Surrogate-model predictions for possibly hypothetical materials:

- (001)-oriented bismuthyl chloride surface [#129]: ML-r2SCAN ionization energy 7.78 eV
- In4SnTe4 [I-4], (102) surface: ML-r2SCAN+rVV10 ionization energy 5.10 eV
- (0001)-oriented Sr9Ge3N10 surface [#176]: ML-r2SCAN ionization energy 3.16 eV
- (01-13)-oriented CsY2AsS2 surface [#164]: ML-r2SCAN+rVV10 ionization energy 3.65 eV
- (110)-oriented MgGa5P3Se4 surface [#132]: ML-r2SCAN+rVV10 ionization energy 5.63 eV
- C18H8S6 [P21/c], (302) surface: ML-r2SCAN+rVV10 ionization energy 5.14 eV
- (10-11)-oriented CaNi2Cl6 surface [#162]: ML-r2SCAN+U ionization energy 7.35 eV
- (111)-oriented Ca3ZnSe4 surface [#215]: ML-r2SCAN+rVV10 ionization energy 4.93 eV
- (112)-oriented Sr2ZrO4 surface [#139]: ML-r2SCAN ionization energy 4.76 eV
- Zn6Se5O [C2/m], (131) surface: ML-r2SCAN ionization energy 5.68 eV
- (100)-oriented ScAlN2 surface [#33]: ML-r2SCAN ionization energy 4.32 eV
- (10-11)-oriented MgAlAsTe surface [#156]: ML-r2SCAN ionization energy 5.36 eV